Values estimated by a neural network for possibly hypothetical materials:

ML-r2SCAN+rVV10 predicts that LiCuAl2S4 [Pmn2_1] has a modulus of elasticity in shear of 30.4 GPa.